Machine-learning estimates, not calculations

4H-SiC, one Sc atom in place of a host Si atom paired with the Na_C substitutional defect at nearest-neighbour distance; surrogate HSE06; pair binding energy (Na_C(-1) + Sc_Si(-1) → Na_C–Sc_Si(-2)) 0.54 eV
zinc-blende SiGe (F-43m), vacancy on the Si sublattice directly beside an extra N atom between lattice sites, an ordered alloy; ML-estimated HSE06; binding energy evaluated at mid-gap 1.77 eV
diamond, interstitial K with a vacant C site as its nearest neighbour; ML-estimated HSE06; binding energy for all-neutral constituents 7.76 eV
InGaZnO4 (P2/m), interstitial Co atom in the first coordination shell of an interstitial Co atom, an ordered alloy; ML-HSE06; charge-neutral pair binding energy -0.11 eV
α-Al2O3, complex of the Al vacancy and a vacancy on the Al site; estimated HSE06; energy gain upon v_Al(-3) + v_Al(-3) → v_Al–v_Al(-6) -2.18 eV
TiN, substitutional S on the Ti sublattice diffusing with a Ti vacancy, rock-salt; ML-predicted r2SCAN; long-range migration barrier 3.86 eV
monoclinic ZrO2 (P21/c), nearest-neighbor pair of substitutional molybdenum on the zirconium sublattice and a Li_Zr substitution; estimated HSE06; energy gain upon Li_Zr(-3) + Mo_Zr(-1) → Li_Zr–Mo_Zr(-4) -0.43 eV
bixbyite Sc2O3, diffusing Mo interstitials with charge +3; ML-r2SCAN; activation energy for migration 2.32 eV
monoclinic HfO2, Si on the O sublattice next to W occupying one Hf site; surrogate HSE06 (remark: shallow levels aren't counted); +8/+6 level relative to the VBM 1.46 eV
bixbyite Y2O3, F on the O site next to a La atom occupying an Y site; ML-HSE06 (remark: shallow levels aren't counted); -1/-2 ionization level above the VBM 5.62 eV
BN (F-43m), Mg at a site normally held by B and a vacant N site side by side; ML-estimated HSE06; complex binding energy, Mg_B(-1) + v_N(+1) → Mg_B–v_N(0) 3.03 eV
zinc-blende ZnSe, Zr interstitial in charge state +1; ML-estimated HSE06; kinetic barrier to long-range diffusion 1.56 eV
ZB InP, F_P-V_P complex; surrogate HSE06; energy released by the reaction F_P(0) + v_P(+1) → F_P–v_P(+1) 0.94 eV
zinc-blende CdTe (F-43m), Be_Cd-P_Cd pair; ML-estimated HSE06; binding energy (positive if they attract) (between neutral defects) 0.14 eV
LiTaO3 (R3c), +3 state of Co_int, rhombohedral; ML-HSE06; migration barrier 2.25 eV
zinc-blende GaAs, one Be atom in place of a host Ga atom as a nearest neighbour of a single Te atom replacing As; ML-predicted HSE06; binding energy of the pair in charge state 0 0.48 eV
bixbyite In2O3, Cl substituting for O beside an Al atom occupying an In site; estimated HSE06; energy released by the reaction Al_In(0) + Cl_O(+1) → Al_In–Cl_O(+1) 0.38 eV
zinc-blende ZnS, Br on interstitial sites in the -1 charge state; estimated r2SCAN; migration barrier 0.72 eV
bulk 2H-WSe2, first-neighbour pair formed by Re at a site normally held by W and substitutional Ni on the W site; surrogate HSE06; binding energy, neutral complex from neutral partners 0.9 eV
bulk 2H-MoS2, 1NN complex of Sr substituting for Mo with substitutional P on the S site; surrogate HSE06; stabilization energy of the pair in P_S(-1) + Sr_Mo(0) → P_S–Sr_Mo(-1) 0.73 eV
B4 ZnO, one Hf atom in place of a host Zn atom next to one Cd atom in place of a host Zn atom; ML-predicted HSE06; binding energy (positive if they attract) (Cd_Zn(0) + Hf_Zn(+2) → Cd_Zn–Hf_Zn(+2)) 0.12 eV
romarchite (SnO), N_O-H_i pair; ML-HSE06; binding energy evaluated at the conduction band's bottom 1 eV
monoclinic Ga2O3, complex of beryllium substituting for gallium and substitutional bromine on the oxygen sublattice; surrogate HSE06 (remark: shallow levels aren't counted); thermodynamic charge transition level (+2/+1) from the valence band 0.46 eV
GaSb (F-43m), Mo in interstitial configuration, q = 0, zinc-blende; ML-r2SCAN; migration energy 0.89 eV